# Machine-learning estimates for materials that may not exist

We ran ML-r2SCAN+rVV10 on Ca₃SnO (110) on top of MoSe₂ (0001) (remark: this method failed a lab check) and found that its ideal work of separation is 0.66 J/m².
We ran ML-DFT (r2SCAN) on the (202̄1) facet of Zr₆CuBi₂ (space group #189) and found that its WF is 3.75 eV.
We ran ML-DFT (r2SCAN) on Ag₂ZrSnO₅ (space group #36) and found that its effective mass of a hole (m*_h) is 3.3 m_e.
We ran ML-r2SCAN+rVV10 on C2/m As2Te3(001) on Amm2 BaTiO3(100) (remark: this method failed a lab check) and found that its ideal work of separation is 0.43 J/m².